# Output of a DFT surrogate for real and hypothetical materials (not first-principles results)

crystal & space group & case & theory & remark & result \\
\hline
VZn4 & C2/m & - & ML-r2SCAN & - & heat of formation -0.04 eV atom⁻¹ \\
non-crystalline (GeO2)0.78(MgO)0.22 & - & - & ML-HSE06 & a learned potential made the glass & estimated bandgap energy with band tails included 4.48 eV \\
Ca2Ta2O7 & Cmcm & - & ML-r2SCAN & - & compression modulus 149 GPa \\
Pm-3m NiAl(110) on R-3m TlBiTe2(10-14) & - & - & ML-r2SCAN+rVV10 & this method failed a lab check & work of separation 1.12 J m⁻² \\
K2CaCeSe4 & P2/m & - & ML-r2SCAN+rVV10 & - & hole effective mass m_h* 1.53 m₀ \\
LaNiF5 & C2/c & - & ML-HSE06 & - & optical permittivity ε_opt 2.18 \\
ScS & P63/mmc & Sc migration by the vacancy mechanism, path: the easiest & ML-r2SCAN on a learned potential's paths & - & barrier height for migration 1.77 eV \\
Cs6Ti2PdBr6Cl12 & P3m1 & - & ML-r2SCAN+rVV10 & - & hole effective mass m_h* 3.3 m₀ \\
non-crystalline Ga41Sb59 & - & - & ML-r2SCAN with HSE06's shift & a learned potential made the glass; this method failed a lab check & estimated E_g (Tauc) 0.47 eV \\
PdTe contact to Si(001), with interfacial S & - & - & ML-r2SCAN with HSE06 band edges & this method failed a lab check & n-type barrier height 0.52 eV \\
non-crystalline Ta42Mo14Ge17P27 & - & - & ML-r2SCAN+rVV10 & a learned potential made the glass & E_form -0.33 eV atom⁻¹ \\
Si0.53125Ge0.46875–Ge0.875Sn0.125 heterointerface, (001) orientation, at the in-plane lattice constant of Ge0.875Sn0.125 & - & - & ML-HSE06 + SOC & this method failed a lab check & E_v(first layer) - E_v(second layer) -0.30 eV \\